Estimates, from a fitted model

For each compound: ML-estimated bulk modulus K [GPa]; ML-estimated Debye θ [kelvins]
Mn2O 117 440
LiAlSe2O8 50.1 420
NdMnAsO0.9F0.1 75 290
rhombohedral Zn0.96Cu0.03Pb0.0095Ca0.0005CO3 [#167] 126 520
dysprosium(III) selenide 71 230
HSr4Sb3O12 124 420
Cd2Ir2O7 pyrochlore 202 410
HPtO2 130 310
Yb2Cl3 32.9 210
Pd6Ge5 142 280
Eu3Bi2 36.5 160
Eu11V3O24 140 370
Lu2Cu2S7CdGe 67 270
V5Sn3 118 340
Ta0.97S0.03 205 260
Al2.01SiO5.39F0.61H0.43 162 810
Gd2Cr2Br2O5 74 320
Mo3Bi7 63 160
Cs2O3Se 20.9 160
MnO6PtYb2 170 350
Fe3P0.27S0.73 140 340
GdP2Pt2C 157 280
GdNi4Mn 137 340
Co7C3 [Pbca] 234 480